# ML estimates for materials that may not exist (not simulated directly)

We ran ML-r2SCAN+rVV10 on amorphous Ge4S39Te57 (remark: a learned potential made the glass) and found that its Young's modulus is 17 GPa.

When a-P58Mo32Zr10 is calculated with ML-r²SCAN (remark: a learned potential made the glass; the modulus is about 15% above a fully relaxed glass's), the Young's modulus is 148 GPa.

When amorphous Fe42B32Co19Cr7 is calculated with ML-r²SCAN (remark: a learned potential made the glass; the modulus is about 15% above a fully relaxed glass's), the Young's modulus is 204 GPa.

We ran ML-r2SCAN+rVV10 on a-Ti0.9Si0.07B0.03O1.493N0.328 (remark: a learned potential made the glass) and found that its Young's modulus is 137 GPa.

We ran ML-r2SCAN+rVV10 on a-Si53N10H37 (density 2.330 g/cm³) (remark: a learned potential made the glass) and found that its Young's modulus is 102 GPa.

We ran ML-r2SCAN+rVV10 on amorphous 63TeO2-24In2O3-13Ga2O3 (mol%) (remark: a learned potential made the glass) and found that its Young's modulus is 65 GPa.

We ran ML-r²SCAN on Co60Fe19Nb11Ta10 metallic glass (remark: a learned potential made the glass; the modulus is about 15% above a fully relaxed glass's) and found that its Young's modulus is 160 GPa.

We ran ML-r2SCAN+rVV10 on amorphous Zn32Al31Sn30In7 oxide (remark: a learned potential made the glass) and found that its Young's modulus is 124 GPa.

When amorphous La51Ta25Ge24 oxide is calculated with ML-r2SCAN+rVV10 (remark: a learned potential made the glass), the Young's modulus is 82 GPa.

When Zr67Fe33 metallic glass is calculated with ML-r²SCAN (remark: a learned potential made the glass; the modulus is about 15% above a fully relaxed glass's), the Young's modulus is 70 GPa.

We ran ML-r2SCAN+rVV10 on a-C49S51 (remark: a learned potential made the glass) and found that its Young's modulus is 19 GPa.

We ran ML-r2SCAN+rVV10 on amorphous 48.3Ta2O5-24.1Bi2O3-27.6TiO2 (mol%) (remark: a learned potential made the glass) and found that its Young's modulus is 80 GPa.

When a-As30Te70 is calculated with ML-r2SCAN+rVV10 (remark: a learned potential made the glass), the Young's modulus is 19 GPa.

When a-Ta21Te55Se24 is calculated with ML-r2SCAN+rVV10 (remark: a learned potential made the glass), the Young's modulus is 25 GPa.

We ran ML-r2SCAN+rVV10 on amorphous 25Y2O3-45HfO2-30SiO2 (mol%) (remark: a learned potential made the glass) and found that its Young's modulus is 114 GPa.

When amorphous Ge93Si7 oxide is calculated with ML-r2SCAN+rVV10 (remark: a learned potential made the glass), the Young's modulus is 44 GPa.

We ran ML-r²SCAN on Fe48B21Nb20Co11 metallic glass (remark: a learned potential made the glass; the modulus is about 15% above a fully relaxed glass's) and found that its Young's modulus is 172 GPa.

We ran ML-r2SCAN+rVV10 on amorphous Al56Zr44 oxynitride with 28% N (remark: a learned potential made the glass) and found that its Young's modulus is 156 GPa.

When Ca43Hf34La23 metallic glass is calculated with ML-r²SCAN (remark: a learned potential made the glass; the modulus is about 15% above a fully relaxed glass's), the Young's modulus is 27 GPa.

When a-Si0.78B0.22O1.446N0.296 is calculated with ML-r2SCAN+rVV10 (remark: a learned potential made the glass), the Young's modulus is 75 GPa.

We ran ML-r2SCAN+rVV10 on a-Si0.88La0.12O0.814N0.751 (remark: a learned potential made the glass) and found that its Young's modulus is 137 GPa.

We ran ML-r2SCAN+rVV10 on amorphous Nb72Zr28 oxide (remark: a learned potential made the glass) and found that its Young's modulus is 83 GPa.

We ran ML-r2SCAN+rVV10 on amorphous 23.5Ta2O5-32.1HfO2-22.2SiO2-22.2ZrO2 (mol%) (remark: a learned potential made the glass) and found that its Young's modulus is 101 GPa.

When a-As35Si26Se39 is calculated with ML-r2SCAN+rVV10 (remark: a learned potential made the glass), the Young's modulus is 20 GPa.